# A fitted model's guesses for possibly hypothetical materials (not first-principles results)

ML-r2SCAN meta-GGA predicts that Sr3MgPtO6 (space group R-3c) has an εs of 12.
ML-r2SCAN and r2SCAN+rVV10 gives ScHf2O4·3H2O (space group P-1) an εs of 11.